According to ML-GW (G0W0@HSE06), Hg3TeS2 in Cc, no. 9 has an estimated band gap of 0.29 eV.
At the ML-DFT-HSE06 level, TlMoAsO6 in C2/m, no. 12 shows an estimated band gap of 3.34 eV.